formula	symmetry	system	functional	remark	result
Zn₀.₆₂₅Mg₀.₃₇₅O/Ga₀.₈₇₅Al₀.₁₂₅N grown on ZnO(0001)	-	-	ML-HSE06+SOC	this method failed a lab check	hole barrier from the first layer into the second -0.2 eV
Th2Tc2In	P63/mmc	(10-11) surface	ML-RPBE	-	adsorption energy of N by RPBE -1.6 eV
Mn₃Ir/amorphous zirconia interface	-	-	ML-r2SCAN	a learned potential made the glass; this method failed a lab check	effective work function 4.4 eV
ZnGa₂SiN₄	I4̄, no. 82	temperature: 300	ML-r2SCAN	-	mean lattice thermal conductivity with one isotope of each element at 300 K by the Boltzmann equation in r2SCAN 84 W/(m K)
C₁₁H₁₁ClNO₅Re	Pc, no. 7	-	ML-HSE06	-	estimated band gap 3.9 eV
ZnCu2SiTe4	I-42m	substitutional terbium on the copper site, growth conditions giving the lowest defect formation energy	ML-r2SCAN+rVV10 with HSE06 band edges	further charges may be stable	formation energy with Fermi level in mid gap 3.1 eV
Cs₃Au₃Bi₂	R3̄m, no. 166	(0001) face	ML-r2SCAN+rVV10	-	ionization potential 2.8 eV
Mg2CdAs2	P63mc	As vacancy	ML-r2SCAN+rVV10 with HSE06 band edges	further charges may be stable	transition level above valence band (+1/0) 0.9 eV
a-(Y₂O₃)₀.₅₈(Ta₂O₅)₀.₁₈(Sc₂O₃)₀.₁₃(La₂O₃)₀.₁₁	-	-	ML-HSE06	a learned potential made the glass	estimated gap with tail states 5.0 eV
Co(0001) on TaC(001) (rock salt structure)	-	-	ML-r2SCAN+rVV10	this method failed a lab check	work of separation 3.2 J/m²
C₈H₅RaO₄	Pca2₁, no. 29	-	ML-r2SCAN+rVV10	-	bulk modulus 25 GPa
Y₂Zr₁₂Mn₆Ga	P1, no. 1	-	ML-r2SCAN	-	shear modulus 39 GPa